Compound & Space group & System & Method & Surface energy [J/m²] \\
\hline
Sc2PdS4 & Cmc21 & (130) surface & ML-r2SCAN & 0.56 \\
CaHfTeO$_{6}$ & P$\bar{3}$1c, no. 163 & (11$\bar{2}$2) slab & ML-r2SCAN & 1.09 \\
Tl$_{8}$Sc$_{23}$YO$_{48}$ & P1, no. 1 & (01$\bar{1}$) slab & ML-r2SCAN & 1.09 \\
LiW$_{2}$O$_{4}$I$_{2}$Cl$_{3}$ & P$\bar{1}$, no. 2 & (100) slab & ML-r²SCAN+rVV10 & 0.14 \\
Ca$_{3}$Mg$_{3}$Ti$_{6}$Mn$_{2}$Sb$_{4}$ & Imm2, no. 44 & (013) slab & ML-r2SCAN & 1.00 \\
Y2Ni & P63/mmc & (10-10) surface & ML-r2SCAN & 1.02 \\
Fe$_{3}$GePo$_{2}$ & P6$_{3}$/mmc, no. 194 & (10$\bar{1}$2) slab & ML-r2SCAN & 0.35 \\
Au$_{19}$As$_{4}$ & P3m1, no. 156 & (01$\bar{1}$1) slab & ML-r2SCAN & 0.66 \\
Co$_{2}$Pd & Fd$\bar{3}$m, no. 227 & (110) slab & ML-r2SCAN & 2.14 \\
Cu$_{5}$Ga$_{12}$Ge$_{14}$As$_{8}$ & F$\bar{4}$3m, no. 216 & (110) slab & ML-r²SCAN+rVV10 & 0.98 \\
Cd3Al4Se9 & C2 & (001) surface & ML-r²SCAN+rVV10 & 0.60 \\
BaSr$_{3}$Zr$_{2}$Pd$_{2}$O$_{12}$ & R3m, no. 160 & (11$\bar{2}$0) slab & ML-r2SCAN & 1.49 \\
MgGa$_{2}$SiP$_{4}$ & I$\bar{4}$2m, no. 121 & (110) slab & ML-r²SCAN+rVV10 & 1.04 \\
Al$_{15}$BiH$_{16}$S$_{24}$Se$_8$ & P1, triclinic & (1-10) surface plane & ML-r2SCAN & 0.32 \\
RaZn2O3 & Pmmn & (110) surface & ML-r²SCAN+rVV10 & 0.97 \\
rutile-type OsO$_{2}$ & - & (101) slab & ML-PBEsol & 1.76 \\